Task: estimate the ML-DFT (r2SCAN) result for a film of ScB₁₂ on CdSe (101̄0).
Answer: interfacial energy γ 1.54 J m-2

Q: What does ML-r2SCAN+U and HSE06 give for ZnFeTi(VO₄)₃ (R3c, #161)?
A: The ε_inf is 4.48.

Task: estimate the ML-r2SCAN+rVV10 result for monolayer WS2 on NbS2.
Answer: unrelaxed work of adhesion 0.32 J m-2

Task: estimate the ML-DFT (r2SCAN) result for a Ti₃VZn₂(010) slab (Cmmm, #65).
Answer: surface formation energy 1.88 J m-2

Q: What does ML-hybrid DFT (HSE06) give for Gd₂RhAlO₆ (P2₁/c, #14) (remark: without LO-TO splitting)?
A: The highest optical phonon frequency at Γ is 704 1/cm.

Task: estimate the ML-DFT (r2SCAN) result for a Zn₁₂Ni₆Pb(110) slab (Im3̄, #204).
Answer: workfunction 4.28 eV

Q: What does an ML model of a learned potential give for a-MgO-Al₂O₃-Ta₂O₅-SiO₂ (molar ratio 64.6:14.9:9.3:11.2)?
A: The density is 4.08 g/cm3.

Q: What does ML-r2SCAN+rVV10 give for the (02-21) surface of Pb2ScPaS6 (R3)?
A: The surface formation energy is 0.63 J m-2.

Q: What does ML-r2SCAN with HSE06 band edges give for a film of Cu₂As on CdZnTe₂ (110) (remark: this method failed a lab check)?
A: The n-type Schottky barrier is 0.72 eV.

Q: What does ML-r2SCAN+U, with HSE06's ε∞ give for Y2MnCdO6 (P21/c)?
A: The static relative permittivity is 19.7.

Task: estimate the ML-DFT (r2SCAN) result for Y2WO6 (Pc).
Answer: average LTC at 300 K excluding isotope scattering, from r2SCAN Boltzmann transport calculations 2.77 W/(m K)

Task: estimate the ML-r2SCAN+rVV10 result for LaB3H24C12O8 (P21/m).
Answer: hole effective mass mp* 6.7 m_0